The following values are all machine-learning estimates of the named functional's results, rather than calculations or measurements. Some random noise has been added.

The surrogate r²SCAN result for the relaxed separation work (lower of the values for leaving the impurity on the film or on the substrate) of the Sb(0001)/Si-terminated W5Si3(110) (W5Si3 type) junction incorporating Cl at 6.7 atoms per nm² (remark: not checked against measurements) is 0.1 J m⁻².
The surrogate r²SCAN functional places the relaxed separation work (lower of the values for leaving the impurity on the film or on the substrate) for V(110) on V-terminated SrVO3(001) (cubic perovskite type) with an amount of Cl equivalent to 2/3 ML trapped beneath the film (remark: not checked against measurements) at 0.1 J m⁻².
Here the work of separation (relaxed separated slabs minus the joined interface, per unit area, with the impurity on its preferred side) for an overlayer of In(101) on HfO2(001) (tetragonal zirconia structure) with an amount of N equivalent to 1/4 ML at the buried interface (remark: this method failed a lab check: a work of adhesion's change between two substrates) is given by surrogate r2SCAN+rVV10 as 0.8 J m⁻².
The surrogate r²SCAN functional places the work of adhesion (energy per area to part the interface into relaxed surfaces, leaving the impurity where the energy is lower) for an interface holding 8.6 S atoms per square nanometre between W(110) and N-terminated TaN(11-21) (ε-TaN structure) (remark: not checked against measurements) at 1.2 J m⁻².
Within surrogate r2SCAN+rVV10, the impurity-modified work of separation for Cu(111)/N-terminated TaN(10-12) (tungsten carbide structure) with 1/3 ML of F between film and substrate (remark: this method has passed no lab check, and failed one on pairs that react) comes to about 0.37 J m⁻².
Surrogate r²SCAN puts the relaxed work of separation (cost per unit area of detaching the film, with the impurity on the more favourable face) for Ti-terminated Ti2AlN(0001) (211 MAX type) coated with Nb(110), with 9.2e14 Ti atoms per square centimetre at the boundary (remark: not checked against measurements) at 3.5 J m⁻².
Q: What is the surrogate r²SCAN work of separation (relaxed, with the impurity staying on whichever surface gives the lower energy) for an interface holding 9.9 B atoms per square nanometre between Ta(110) and WSi2(101) (molybdenum disilicide type) (remark: not checked against measurements)? A: 4.30 J m⁻².
Within the surrogate r²SCAN approximation, the impurity-modified work of separation for CuZn(110)/Mg-terminated KMgF3(001) (cubic perovskite type) with an amount of Al equivalent to 1/4 ML between film and substrate (remark: not checked against measurements) takes the value about 0.3 J m⁻².
In surrogate r2SCAN+rVV10, the relaxed separation energy per unit area associated with the Ru(0001)/PbO(001) (litharge type) junction incorporating O impurities at 3.2e14 cm⁻² (remark: this method failed a lab check: a work of adhesion's change between two substrates) is 0.8 J m⁻².
Entry for Sb(0001) on La2SiO5(100) (X1 oxyorthosilicate type) with O impurities at 1.3e15 cm⁻² between them (remark: not checked against measurements): surrogate r²SCAN relaxed separation work = 0.12 J m⁻².
Within the surrogate r²SCAN approximation, the work of separation (relaxed separated slabs minus the joined interface, per unit area, with the impurity on its preferred side) for Na(110) deposited over C at 8.7 atoms per nm² on LaAlO3(11-20) (rhombohedral perovskite type) (remark: not checked against measurements) takes the value about 0.8 J m⁻².
We report the surrogate r²SCAN work of adhesion (energy per area to part the interface into relaxed surfaces, leaving the impurity where the energy is lower) for Ta2C(01-12) (anti-CdI2 type) covered first with 5.9 atoms of Cr per square nanometre and then with NiAl(110) (remark: not checked against measurements) as 3.2 J m⁻².
Surrogate r2SCAN+rVV10 | a film of W(110) on TaN(110) (rock salt structure) with 13.5 atoms of Mn per square nanometre at the interface (remark: this method has passed no lab check, and failed one on pairs that react) | relaxed interfacial work of separation | 5.4 J m⁻²
Question: For a film of Mg(0001) on Ti-terminated Ti2AlN(0001) (211 MAX type) with a sheet density of 5.0e14 N atoms per cm² at the interface (remark: this method has passed no lab check, and failed one on pairs that react), what is the relaxed separation work in surrogate r2SCAN+rVV10? Answer: 2.59 J m⁻².
Surrogate r2SCAN+rVV10 | the TiN(001)/La-terminated La2SiO5(010) (X1 oxyorthosilicate type) interface after the addition of N at an areal density of 5.7 nm^-2 (remark: this method failed a lab check: a work of adhesion's change between two substrates) | relaxed work of adhesion | about 1.4 J m⁻²
Using surrogate r2SCAN+rVV10, we find that the relaxed separation energy per unit area for Pt(001) deposited over 5.4 atoms of F per square nanometre on WO3(010) (monoclinic tungsten trioxide type) (remark: this method failed a lab check: a work of adhesion's change between two substrates) is about 1.0 J m⁻².
